NdOCl(001) [P4/nmm]/Cu₃NbSe₄(100) [P4̄3m] interface
functional: ML-r2SCAN+rVV10
remark: this method failed a lab check
work of separation (WoS): 0.57 J/m²

CrZn₉B₃N₁₀ (space group Cccm)
functional: ML-DD-r2SCANH with spin-orbit coupling
estimated bandgap: 1.63 eV

SiO₂(110) [I4̄2d]/Cu(100) [Fm3̄m] interface, lattice match 4
functional: ML-r2SCAN+rVV10
remark: this method failed a lab check
work of separation (WoS): 1.71 J/m²

amorphous Zr36B29Cu26Mo9
functional: ML-r²SCAN
remark: a learned potential made the glass
volumetric mass density: 7.03 g/cc

BeRu₂Ti (space group Fm3̄m)
functional: ML-r²SCAN
ΔHf: -0.44 eV atom⁻¹

InₓGa₁₋ₓAs (x = 0.625)/AlAs₁₋ₓSbₓ (x = 0.75) interface, strained to In₀.₁₂₅Al₀.₈₇₅Sb (001)
functional: ML-HSE06 + spin-orbit coupling
remark: this method failed a lab check
conduction band offset ΔEc (positive if lower in In₀.₆₂₅Ga₀.₃₇₅As): 1.20 eV

antimonene monolayer on a ZrN(100) electrode
functional: ML-r2SCAN+rVV10 with HSE06 band edges
remark: this method failed a lab check
Schottky barrier height for electrons: 0.52 eV

amorphous Sc73Al19As8 oxide
functional: an ML model of a learned potential
volumetric mass density: 3.75 g/cc

Mo₈Ga₂BeMg₃S₂₀ (space group P2₁/m)
functional: ML-HSEsol
static relative permittivity: 10.6

two-layer Rh₃Se₄ slab
functional: ML-r2SCAN+rVV10
remark: this method failed a lab check
reversible work of separation per unit interface area: 0.512 J/m²

SrPd₅(101̄0) [P6/mmm] on top of SnO₂(100) [P4₂/mnm]
functional: ML-r2SCAN+rVV10 with HSE06 band edges
remark: this method failed a lab check
Schottky barrier height for electrons: -0.35 eV

MoB/6H-SiC(0001) Schottky junction
functional: ML-r2SCAN with HSE06 band edges
remark: this method failed a lab check
Schottky barrier height for electrons: 0.97 eV

Ba3Zr2S7 (space group P42/mnm)
functional: ML-r2SCAN+rVV10
estimated bandgap: 0.90 eV

YSr₄CsAs₄ (space group P3̄), T/K = 300
functional: ML-r²SCAN
isotopically pure lattice thermal conductivity: 0.94 W/m-K

MoBa₃N₄ (space group Pbca), (010) surface plane
functional: ML-r²SCAN
VBM depth below vacuum: 2.30 eV

SnSr₂As₂ (space group P2₁/c), (111̄) surface plane, from the bulk band edges
functional: ML-HSE
VBM depth below vacuum: 3.60 eV